A fitted model's guesses for possibly hypothetical materials.

1. Ca3Te2Se4O15 (P42/nbc): ML-r2SCAN0 (remark: without LO-TO splitting) top optical phonon 949 cm-1
2. BiAlO3 (R3c): ML-r²SCAN (remark: without LO-TO splitting) top optical phonon 739 cm-1
3. AgAlF7 (Pnma): ML-PBEsol+U (remark: without LO-TO splitting) top optical phonon 740 cm-1
4. Ca5GeTe6 (C2/m): ML-r2SCAN+rVV10 (remark: without LO-TO splitting) top optical phonon 206 cm-1
5. BeGa2O4 (I-42d): ML-r2SCAN+U (remark: without LO-TO splitting) top optical phonon 856 cm-1
6. NaErSe2 (R-3m): ML-r²SCAN (remark: without LO-TO splitting) top optical phonon 195 cm-1
7. Ba2SiO4 (dibarium silicate) (Fddd): ML-r²SCAN (remark: without LO-TO splitting) top optical phonon 906 cm-1
8. CaSmC2O6 (P21/c): ML-r²SCAN (remark: without LO-TO splitting) top optical phonon 1531 cm-1
9. Li2W2O7 (lithium ditungstate) (Cmc21): ML-r²SCAN (remark: without LO-TO splitting) top optical phonon 986 cm-1
10. BaTa2O6 (barium metatantalate) (P4/mmm): ML-r²SCAN (remark: without LO-TO splitting) top optical phonon 868 cm-1
11. TcGa2Sn (P-421m): ML-r2SCAN+rVV10 (remark: without LO-TO splitting) top optical phonon 294 cm-1
12. ZnZrSe3 (P21/m): ML-r2SCAN+rVV10 (remark: without LO-TO splitting) top optical phonon 271 cm-1
13. BaMn2(P2O7)2 (P-1): ML-r2SCAN+U (remark: without LO-TO splitting) top optical phonon 1253 cm-1
14. Zn7BeTeSe7 (P3m1): ML-r²SCAN (remark: without LO-TO splitting) top optical phonon 453 cm-1
15. SrCuSbS3 (Pbam): ML-r2SCAN+rVV10 (remark: without LO-TO splitting) top optical phonon 328 cm-1
16. BaMo(BO3)2 (P21/m): ML-r2SCAN+U (remark: without LO-TO splitting) top optical phonon 1371 cm-1
17. Nb5Ru6Al (Immm): ML-r²SCAN (remark: without LO-TO splitting) top optical phonon 292 cm-1
18. Fe2BiAlSe5 (Cmc21): ML-r2SCAN+rVV10 (remark: without LO-TO splitting) top optical phonon 402 cm-1
19. GaZrSbO6 (P42nm): ML-r²SCAN (remark: without LO-TO splitting) top optical phonon 789 cm-1
20. Pb2UO5 (Cmmm): ML-r²SCAN (remark: without LO-TO splitting) top optical phonon 708 cm-1
21. V2Co2GaSb (I-42d): ML-r²SCAN (remark: without LO-TO splitting) top optical phonon 314 cm-1
22. AlBO3 (P-62c): ML-PBE0 (remark: without LO-TO splitting) top optical phonon 1365 cm-1
23. Sm4Gd2Mg3O12 (P21/m): ML-r²SCAN (remark: without LO-TO splitting) top optical phonon 663 cm-1
24. La4Bi2O9 (P-3c1): ML-r2SCANh (remark: without LO-TO splitting) top optical phonon 586 cm-1